Machine-learning estimates for known or invented materials (not simulated directly):

| Crystal | Symmetry | Functional | Interband ε2 (1.25 eV) |
|---|---|---|---|
| Y2Co2Al | C2/c | ML-r2SCAN | 34.5 |
| Cr2AsSe4 | #12 | ML-r²SCAN+rVV10 | 11.2 |
| ScMg2P2 | #97 | ML-r2SCAN | 5.41 |
| SrRh2Al3 | I4mm | ML-r2SCAN | 28.4 |
| Y13Nb6Si4 | #36 | ML-r2SCAN | 31.2 |
| MnZn6PdAu12 | #59 | ML-r2SCAN | 22.5 |
| Pt3AuBi | C2/m | ML-r2SCAN | 40.2 |
| LaZn12 | I4/mmm | ML-r2SCAN | 41.0 |
| La5Al2Cu5Si2Ir2 | #55 | ML-r2SCAN | 28.3 |
| La2InMg3 | #123 | ML-r2SCAN | 34.2 |
| Y3Cu3Zn | #12 | ML-r2SCAN | 30.8 |
| Sc3RhSn2In3 | #189 | ML-r2SCAN | 22.8 |
| SrCaCuZn | #38 | ML-r2SCAN | 18.8 |
| Y6SnP3S2 | #12 | ML-r2SCAN | 8.5 |
| CaHg2Tl2 | #136 | ML-r2SCAN | 46.2 |
| CaNi3AgCo | P6/mmm | ML-r2SCAN | 30.8 |
| Ni4GaSi | #26 | ML-r2SCAN | 38.0 |
| Sc8Ge3Te4S | #166 | ML-r²SCAN+rVV10 | 12.0 |
| Sc3Ir3SiNi2 | #229 | ML-r2SCAN | 30.0 |
| Rh3CuAl2 | #123 | ML-r2SCAN | 23.8 |
| ZrAl2Zn6 | P6/mmm | ML-r2SCAN | 40.9 |
| Sr2Pd4InAs3 | #115 | ML-r2SCAN | 20.2 |
| Y4Mg3Co | #166 | ML-r2SCAN | 20.0 |
| MgPt2Rh3 | #191 | ML-r2SCAN | 44.7 |
| NbPdSn | #194 | ML-r2SCAN | 27.9 |
| Zn3Cu2Ni5Sn5 | #162 | ML-r2SCAN | 18.0 |
| Nd2Zn5Sn | #63 | ML-r2SCAN | 27.3 |
| BaLaAu4Bi2 | #166 | ML-r²SCAN+rVV10 | 28.5 |
| AlNiRh2 | #123 | ML-r2SCAN | 40.1 |
| La4MnZn | C2/m | ML-r2SCAN | 38.1 |
| Nb2MoRu | #225 | ML-r2SCAN | 44.3 |
| HfIr4B4 | #8 | ML-r2SCAN | 21.8 |